## Ca9In4 (No. 87)
ML-r2SCAN meta-GGA results
hydrostatic bulk modulus: 29 GPa

## C16H15CdClP2O2S (No. 2)
ML-r2SCAN+rVV10 results
hydrostatic bulk modulus: 11 GPa

## ZrIrPdIn (No. 216)
ML-r2SCAN meta-GGA results
hydrostatic bulk modulus: 179 GPa

## BaPdIn2Ge (No. 107)
ML-r2SCAN meta-GGA results
hydrostatic bulk modulus: 61 GPa

## ZrMoN2 (No. 62)
ML-r2SCAN meta-GGA results
hydrostatic bulk modulus: 288 GPa

## SmAg3Fe4O12 (Im-3)
ML-r2SCAN+U results
hydrostatic bulk modulus: 197 GPa

## BaOsYb (No. 12)
ML-r2SCAN+rVV10 results
hydrostatic bulk modulus: 24 GPa

## BaMgSnGe2 (No. 65)
ML-r2SCAN meta-GGA results
hydrostatic bulk modulus: 45 GPa

## Y3Cu3Sb4 (No. 220)
ML-r2SCAN meta-GGA results
hydrostatic bulk modulus: 84 GPa

## Y2(TiO3)3 (No. 2)
ML-r2SCAN meta-GGA results
hydrostatic bulk modulus: 142 GPa

## LuPtAs (No. 62)
ML-r2SCAN meta-GGA results
hydrostatic bulk modulus: 131 GPa

## W2RhAu5 (No. 38)
ML-r2SCAN meta-GGA results
hydrostatic bulk modulus: 198 GPa

## BiNi2AlO6 (No. 146)
ML-r2SCAN+U results
hydrostatic bulk modulus: 178 GPa

## Ta4Zn3IrRh8 (No. 123)
ML-r2SCAN meta-GGA results
hydrostatic bulk modulus: 247 GPa

## Au3Ga (No. 123)
ML-r2SCAN meta-GGA results
hydrostatic bulk modulus: 130 GPa

## SrMg2Ti2O7 (No. 44)
ML-r2SCAN meta-GGA results
hydrostatic bulk modulus: 126 GPa

## Co7Sn (No. 225)
ML-r2SCAN meta-GGA results
hydrostatic bulk modulus: 176 GPa

## Co5Cu4Ge3Rh4 (No. 156)
ML-r2SCAN meta-GGA results
hydrostatic bulk modulus: 196 GPa

## Ag2InSbS4 (No. 31)
ML-r2SCAN+rVV10 results
hydrostatic bulk modulus: 43 GPa

## ZnPtO3 (No. 1)
ML-r2SCAN meta-GGA results
hydrostatic bulk modulus: 184 GPa

## NaCaCoF6 (C2/c)
ML-r2SCAN+U results
hydrostatic bulk modulus: 51 GPa

## ZrCuGa (No. 187)
ML-r2SCAN meta-GGA results
hydrostatic bulk modulus: 131 GPa

## LiPbCl3 (No. 221)
ML-r2SCAN+rVV10 results
hydrostatic bulk modulus: 42 GPa

## C32H40N2O4 (No. 1)
ML-r2SCAN meta-GGA results
hydrostatic bulk modulus: 10 GPa